Estimates from a network trained on simulations for materials that may not exist (not calculations).

| Crystal | Symmetry | Case | Method | Remark | Result |
|---|---|---|---|---|---|
| two-layer TaMnS4 | - | - | ML-r2SCAN+rVV10 | this method failed a lab check | work of adhesion 0.329 J m-2 |
| Hf4SnC3 | P6_3/mmc | - | ML-r2SCAN | - | estimated energy band gap 0.00 eV |
| amorphous Si0.65Sr0.22La0.13O1.334N0.254 | - | - | ML-r2SCAN | a learned potential made the glass | E_form -2.81 eV/atom |
| Ag2GeS3 | Imm2 | Ag vacancy | ML-r2SCAN with HSE06 band edges | further charges may be stable | (0/-1) acceptor level above the valence band 0.09 eV |
| ordered K0.5Li0.5FeH4 | R-3 | - | ML-r2SCAN+U+rVV10 | - | hole effective mass 18.3 mₑ |
| Zr2Ti3In7Pb3 | P-62m | (11-21) surface | an ML model of the study of adsorption in HSE06+D4 (starting from r2SCAN's structures) | - | energy of adsorption of chlorine from D4-corrected HSE06 -2.23 eV |
| ErSi contact on Ge(001) | - | - | ML-r2SCAN | - | γ_int 0.17 J m-2 |
| Re3Ta on amorphous SiO2 | - | - | ML-r2SCAN | a learned potential made the glass; this method failed a lab check | gate electrode EWF 4.17 eV |
| SrPd2As | Pmmn | - | ML-r2SCAN+rVV10 | - | bulk elastic modulus 76 GPa |
| MgW in contact with a-ZrO2 | - | - | ML-r2SCAN | a learned potential made the glass; this method failed a lab check | gate electrode EWF 3.54 eV |
| MoNi5Zn4 | P4/mmm | - | ML-r2SCANh | - | estimated energy band gap 0.00 eV |
| cubic HgF2(100) deposited on trigonal Sm2O2Se(01-11) | - | - | ML-r2SCAN+rVV10 with HSE06 band edges | 4f levels left out | hole barrier from the film into the substrate -2.14 eV |
| ZrC(100)/1L Bi2Se3 junction | - | - | ML-r2SCAN+rVV10 | - | work of adhesion W_adh for rigid separation 0.57 J m-2 |
| P63/mmc Cr2AlC(0001) on P41212 TeO2(101) | - | - | ML-r2SCAN+rVV10 | this method failed a lab check | interfacial work of separation 3.21 J m-2 |
| Mn18Cr6Sb8As3 | P1 | - | ML-r2SCAN | - | plasma energy 1.58 eV |
| amorphous Sc0.8Hf0.2O1.6 on monolayer WS2 | - | - | ML-r2SCAN with hybrid band edges | a learned potential made the glass; this method failed a lab check | CBO (insulator relative to the semiconductor) 2.29 eV |
| TaMnAg8 | I4/m | - | ML-r2SCAN | - | plasma energy 4.01 eV |
| Na2SiSe3 | Cmc21 | Tb on Na's site | ML-r2SCAN+rVV10 with HSE06 band edges | further charges may be stable; 4f levels left out | (0/-1) acceptor level above the valence band 2.82 eV |
| TaB2 contact on AlGaN2(000-1) | - | - | ML-r2SCAN with HSE06 band edges | this method failed a lab check | Schottky barrier Φ_n 1.84 eV |
| Y2HfZrSc4 | F-43m | - | ML-PBEsol + spin-orbit coupling | - | ρ(300 K) 132 μΩ·cm |
| LaPdGe | P63/mmc | (10-12) surface | ML-BEEF-vdW, on RPBE's structures | - | H adsorption energy (BEEF-vdW) -0.36 eV |
| Y3HfO2 | Immm | - | ML-r2SCAN | - | bulk elastic modulus 103 GPa |
| Cu4ZnS3 | C2 | Cl on S's site, in the growth that favours it most | ML-r2SCAN+rVV10 with HSE06 band edges | further charges may be stable | formation energy ΔE_f with the Fermi level at the center of the bandgap 1.04 eV |
| rhombohedral MgTiO3(01-12) deposited on hexagonal BaAgSb(0001) | - | - | ML-r2SCAN+rVV10 with HSE06 band edges | - | hole barrier from the film into the substrate -4.94 eV |